Estimates for ideal, clean interfaces

film of cubic Rb2PtCl6(100) on hexagonal perovskite Ba5Nb4O15(0001); ML-predicted r²SCAN+rVV10; ideal work of separation 0.33 J m⁻²
film of orthorhombic LaInO3(001) on orthorhombic MgB7(010); ML-predicted r²SCAN+rVV10; ideal work of separation 2.89 J m⁻²
film of tetragonal BaS3(001) on cubic perovskite RbCaF3(100); ML-predicted r²SCAN+rVV10; ideal work of separation 0.35 J m⁻²
film of tetragonal ZrAl3(001) on monoclinic NbSb2(001); ML-predicted r²SCAN+rVV10; ideal work of separation 2.7 J m⁻²
Pnnm PtO2(110) on R-3 Ba2BiSbO6(01-12); ML-predicted r²SCAN+rVV10; ideal work of separation 1.19 J m⁻²
film of body-centered cubic Nb(100) on tetragonal Ca4As2O(001); ML-predicted r²SCAN+rVV10 (remark: this method failed a lab check: work of separation); ideal work of separation 1.42 J m⁻²
film of orthorhombic MoP2(010) on trirutile-type Bi2MgO6(100); ML-predicted r²SCAN+rVV10 (remark: this method failed a lab check: work of separation); ideal work of separation 3.53 J m⁻²
film of orthorhombic PtGe(101) on MoSi2-type OsAl2(101); ML-predicted r²SCAN+rVV10 (remark: this method failed a lab check: work of separation); ideal work of separation 3.08 J m⁻²